Estimated by a model fitted to DFT

| formula | symmetry | system | functional | migration barrier [eV] |
|---|---|---|---|---|
| SiC | P63mc | Ca in interstitial configuration [+2], 4H | estimated r2SCAN | 2.42 |